Estimates from a network trained on simulations for real and hypothetical materials (not simulated directly):

When trigonal platinum diantimonide (space group P$\bar{3}$m1) is calculated with ML-r²SCAN+rVV10, the mean atomic volume is 23.7 Å³/atom. When monoclinic YO(VO$_{4}$) (space group C2/c) is calculated with ML-r²SCAN, the mean atomic volume is 15.6 Å³/atom.